# Output of a DFT surrogate for known or invented materials (not simulated directly)

Formula	Theory	Remark	Schottky barrier to the conduction band [eV]
C₄₉-TiSi₂ on top of β-Ga₂O₃(100)	ML-r2SCAN with HSE06 band edges	this method failed a lab check	0.19
ZrIr3 on InP(110)	ML-r2SCAN with HSE06 band edges	this method failed a lab check	0.32
Ta₂Ni on top of Si(100), with segregated Al	ML-r2SCAN with HSE06 band edges	this method failed a lab check	0.49
Cr on top of Ge(111)	ML-r2SCAN with HSE06 band edges	this method failed a lab check	0.55
LaGe on top of BP(110)	ML-r2SCAN with HSE06 band edges	this method failed a lab check	1.35
Pt₃Te₄ on top of SiGe(100)	ML-r2SCAN with HSE06 band edges	this method failed a lab check	0.82
MgIn on top of Si(110), with segregated La	ML-r2SCAN with HSE06 band edges	this method failed a lab check	0.57
Hf₂Si on top of InGaP₂(001)	ML-r2SCAN with HSE06 band edges	this method failed a lab check	0.75
ScNi₂ on top of Ge(110)	ML-r2SCAN with HSE06 band edges	this method failed a lab check	0.43
Ti₂Pd₃ on top of AlN(0001̄)	ML-r2SCAN with HSE06 band edges	this method failed a lab check	2.35
CoSi on top of AlGaN₂(101̄0)	ML-r2SCAN with HSE06 band edges	this method failed a lab check	1.64
Mo₃Si on top of SiGe(100)	ML-r2SCAN with HSE06 band edges	this method failed a lab check	0.67
TiSi on diamond(111)	ML-r2SCAN with HSE06 band edges	this method failed a lab check	4.03
NbPd₃ on top of 3C-SiC(110)	ML-r2SCAN with HSE06 band edges	this method failed a lab check	0.65
MgEr on top of Si(100), with segregated La	ML-r2SCAN with HSE06 band edges	this method failed a lab check; 4f levels left out	0.15
CuGa₂ on top of Si(111), with segregated Cl	ML-r2SCAN with HSE06 band edges	this method failed a lab check	0.59